Output of a DFT surrogate (not calculations):

We ran ML-r2SCAN on TbNbO4 (I41/amd) (at 300 K) and found that its lattice contribution to the thermal conductivity with 100 nm grains is 5 W/(m·K).

We ran ML-r2SCAN+rVV10 on C2H3K2O5As (P21/c) (at 300 K) and found that its lattice contribution to the thermal conductivity with 100 nm grains is 0.8 W/(m·K).

We ran ML-r2SCAN on monoclinic Li$_2$CuV$_2$O$_7$ (lithium copper vanadium oxide) (C2/c, monoclinic) (at T = 300 K) and found that its lattice contribution to the thermal conductivity with 100 nm grains is 2.1 W/(m·K).

We ran ML-r2SCAN on Nd3CoSe6 (P-1) (at 300 K) and found that its lattice contribution to the thermal conductivity with 100 nm grains is 1.0 W/(m·K).

When tetragonal Sr$_5$Au$_2$O$_8$ (strontium gold oxide) (I4/mmm, tetragonal) (at T = 300 K) is calculated with ML-r2SCAN, the lattice contribution to the thermal conductivity with 100 nm grains is 3.6 W/(m·K).

When tetragonal S$_2$Sb (P4/ncc, tetragonal) (at T = 300 K) is calculated with ML-r2SCAN+U, the lattice contribution to the thermal conductivity with 100 nm grains is 1.0 W/(m·K).

When Sn2TeS (P21/m) (at 300 K) is calculated with ML-r2SCAN+rVV10, the lattice contribution to the thermal conductivity with 100 nm grains is 0.9 W/(m·K).

When orthorhombic Cs$_3$NbSe$_4$ (cesium niobium selenide) (Pnma, orthorhombic) (at T = 300 K) is calculated with ML-r2SCAN+rVV10, the lattice contribution to the thermal conductivity with 100 nm grains is 0.33 W/(m·K).